# Neural-network predictions for possibly hypothetical materials (not simulated directly)

junction between AlAs$_{0.625}$Sb$_{0.375}$ and In$_{0.875}$Ga$_{0.125}$As$_{0.5}$P$_{0.5}$ on a (001) GaP substrate
functional: ML-HSE06 + SOC
remark: this method failed a lab check
hole barrier from the first layer into the second: 0.2 eV

Ba$_{2}$PtSb$_{2}$(001) surface [C2/m, No. 12]
functional: ML-r2SCAN+rVV10
work function: 3.1 eV

CdCaSe$_{2}$(102) surface [I$\bar{4}$2d, No. 122]
functional: ML-r2SCAN meta-GGA
ionization potential: 5.7 eV

ZrGe$_{7}$F$_{32}$ [I$\bar{4}$3m, No. 217]
functional: ML-r2SCAN meta-GGA
remark: without LO-TO splitting
top optical phonon: 793 cm⁻¹